* Ir$_{19}$Zn$_{18}$Si$_{24}$ in I4/mmm, neutral iridium-site vacancy (VIr), Ir-rich: ML-DFT-r2SCAN formation energy 0.17 eV
* Bi$_6$MoO$_{12}$ in R-3, iron in an interstitial position (Fe$_{\mathrm{i}}$): an ML model of the study of a defect (r²SCAN, against HSE06's band edges, with one trapped carrier's self-interaction removed) (remark: further charges may be stable) defect's formation energy in mid-gap, under the growth that favours it 0.27 eV
* LiY2Mg2AlB12 in Pmm2: ML-DFT-r2SCAN predicted band gap 0.00 eV
* crystalline TlIr on amorphous SiO2: ML-DFT-r2SCAN (remark: a learned potential made the glass) unrelaxed work of separation 0.19 J/m²
* KBiMgCl$_6$ in P-31c: ML-r²SCAN+rVV10 electron effective mass 2.48 m_e
* Cu$_2$HfTeSe$_2$ in C2/m: ML-DFT-r2SCAN (remark: without LO-TO splitting) highest zone-center phonon 231 cm-1
* Ca$_3$PdO in Pm-3m, (310) surface: ML-DFT-r2SCAN work function 2.71 eV
* V3NbSb in Cmcm: ML-DFT-r2SCAN resistivity at 300 K 81 μΩ cm
* C$_{15}$H$_{16}$N$_2$S in P2$_1$: ML-r²SCAN+rVV10 formation energy -0.02 eV/atom
* RaEuCl$_4$ in C2/c: ML-r²SCAN+rVV10 formation energy -2.85 eV/atom
* 1L-GeS contacted by Cu(111): ML-r²SCAN+rVV10 with HSE06 band edges (remark: this method failed a lab check) electron barrier 0.99 eV
* In$_x$Al$_{1-x}$P (x = 0.8125)/Al$_x$Ga$_{1-x}$Sb (x = 0.375) heterojunction, (001) orientation, at the in-plane lattice constant of InP: ML-HSE06 + SOC (remark: this method failed a lab check) electron barrier from the first layer into the second 0.37 eV
* Nb$_{12}$Al$_2$GaPt$_3$ in P4/mmm: ML-DFT-r2SCAN formation energy -0.41 eV/atom
* glassy Ge$_{33}$Si$_{10}$Se$_{57}$: ML-r²SCAN with HSE06's shift (remark: a learned potential made the glass; this method failed a lab check) predicted Tauc gap 1.34 eV
* CuAu(101) on YTaO$_4$(010): ML-r²SCAN+rVV10 (remark: this method failed a lab check) work of separation 0.58 J/m²
* CsNa2F3 in Immm: ML-r²SCAN+rVV10 electron effective mass 0.50 m_e